Please note that all values here are machine-learned estimates of the indicated method's results, not actual calculations or measurements. Some random noise has been added.

Using estimated HSE06, we find that the Eb (energy cost of separating the pair) for neutral pair from neutral constituents for the complex formed by substitutional Cr on the Ga site and substitutional Cr on the Zn site in monoclinic InGaZnO4 (P2/m, ordered arrangement of the alloy atoms) is -0.1 eV.
Applied to the complex formed when the tungsten interstitial joins a cluster of two C substituted next to a vacancy in diamond-cubic Ge (Fd-3m), estimated HSE06 gives the interstitial detachment energy (cost of moving the added interstitial far from the cluster, all species neutral) as 5.2 eV.
With the estimated HSE06 functional, the binding energy (isolated defects minus complex) for neutral pair from neutral constituents for the complex formed by Si-site Ga and O in an interstitial position in zinc-blende SiGe (an ordered alloy) works out to about 0.5 eV.
This section concerns an interface between Sr5Ge3 (relaxed from COD 8101451) and Si (110) containing an interstitial nickel atom (remark: an idealized interface), whose segregation energy in estimated r²SCAN is -1.5 eV.
Within the estimated HSE06 approximation, the E_bind (positive means attraction) for neutral defects for the Zr_{i}–Ti_{Zn} center in zinc-blende ZnS takes the value about 1.18 eV.
[estimated r²SCAN] The energy of segregation (dopant at the optimal interface site minus dopant in the semiconductor) for the copper interstitial at the interface of CoSi2 (fluorite type) on Ge (111) (remark: an idealized interface) is about -1.0 eV.
As for TiN (110) coated with Ca (111), with a sheet density of 5.0e14 carbon atoms per cm² at the boundary (remark: not checked against measurements), the relaxed film-substrate work of separation with estimated r²SCAN comes out at 2.42 J/m2.
For Au on Si's site next to Ca on Si's site in zinc-blende SiGe (F-43m, an ordered alloy), the binding energy of the complex for neutral defects (positive if bound) expected from estimated HSE06 is 1.32 eV.
Using estimated r²SCAN+rVV10, we find that the relaxed film-substrate work of separation for the CoAl (110)-on-MgO (001) interface carrying boron at 1/3 monolayer coverage (remark: this method failed a lab check: a work of adhesion's change between two substrates) is 1.8 J/m2.
Turning to Ni (001) bonded to RuO2 (100) with carbon at 0.56 monolayer coverage in between (remark: not checked against measurements), the estimated r²SCAN work of separation (relaxed, with the impurity staying on whichever surface gives the lower energy) amounts to 1.3 J/m2.
The estimated HSE06 pair binding energy for neutral defects (> 0 is attractive) for a substitutional S impurity at the As site next to a substitutional Be impurity at the Al site in B3 aluminum arsenide is about 2.11 eV.
The interfacial segregation energy that estimated r²SCAN assigns to selenium on a host lattice site placed at the Sr-on-Ge (111) interface (remark: an idealized interface) is -1.46 eV.
Turning to the ruthenium interstitial at the ScZn/Si (001) interface (remark: an idealized interface), the estimated r²SCAN interfacial segregation energy (energy at the preferred interface site, taking the semiconductor interior as zero) amounts to about -2.7 eV.
